Approximate values from a learned model for real and hypothetical materials (not first-principles results).

* Ho3TiCuRh3O12 (P21/c): ML-DFT-r2SCAN mean lattice thermal conductivity with one isotope of each element at 300 K by the Boltzmann equation in r2SCAN 5.0 W/(m K)
* Na3Sr (Immm), Na–Sr exchange defect, charge: 0: ML-DFT-r2SCAN energy to exchange two nearby atoms -0.02 eV